Rough figures, taken from calculations and perturbed at random

Calculations on the 1NN complex of As at a site normally held by Si with a vacant O site in α-quartz SiO2 with approximate HSE06 (remark: at or just beyond a band edge in HSE06) yield a transition level above valence band (-1/-2) of 8.33 eV.

With approximate HSE06, we obtain for the nearest-neighbour pair of the C_O substitutional defect and the Sc_Zr substitutional defect in baddeleyite (ZrO2) (remark: C_O–Sc_Zr(+3) has rearranged away from the named sites) a +5/+3 thermodynamic level (from VBM) of 2.62 eV.

With approximate HSE06, we obtain for the Ti_Hf-O_i complex in ferroelectric orthorhombic HfO2 a ε(-3/-4) referenced to the valence band edge of 5.64 eV.

Calculations on Cu on the Zn site in wurtzite ZnO with approximate HSE06 (remark: at or just beyond a band edge in HSE06) yield a (0/-1) level measured from the valence band maximum of 2.62 eV.

Calculations on Be on Ga's site next to Zn on Ga's site in β-Ga2O3 with approximate HSE06 yield a thermodynamic charge transition level (0/-1) from the valence band of 1.99 eV.

With approximate HSE06, we obtain for Be at a Ga site next to Li substituting for Ga in wurtzite GaN (P63mc) a transition level above valence band (-2/-3) of 1.48 eV.

With approximate HSE06, we obtain for a complex of Li at an Al site and a Mg atom occupying an Al site in wurtzite AlN (P63mc) a (-1/-2) level measured from the valence band maximum of 0.89 eV.

Calculations on Mg on Al's site in rhombohedral LaAlO3 with approximate HSE06 yield a +1/0 level relative to the VBM of 0.62 eV.